| Formula | Functional | Valence band offset of Cu2CdSnTe4 with respect to Cu2ZnSiTe4 [eV] |
|---|---|---|
| Cu2CdSnTe4 (001) deposited on Cu2ZnSiTe4 (001) | ML-r2SCAN+rVV10 with HSE06 band edges | -0.04 |